Estimates, from a fitted model

Each compound, then its ML-estimated elastic constant C12 [GPa]
Ag0.97Au0.03 90
CeSbIn5 33
PbBa0.5Nb0.5O3 (space group Pm-3m) 67
Ti0.8Hf0.2C0.91 120
V0.03Ta0.97C0.98 130
Ba6Lu2O15Ti3 64
Rh1.67Pb1.33 100
Cd2Si 42
LuB2Ru2C 180
AlFe2S4 59
CsRbCl2 (space group Fm-3m) 7.1
Mn0.76Fe0.24 79
RbSmF4 30
CrCoCu 130
Ca3MnNb2S9 36
Lu1.9Yb0.1O3 (space group Ia-3) 110